{"formula": "SrSe3", "sg": "P2_12_12", "xc": "ML-r²SCAN+rVV10 and r²SCAN", "maximum e_31,f [C m⁻²]": 0.224}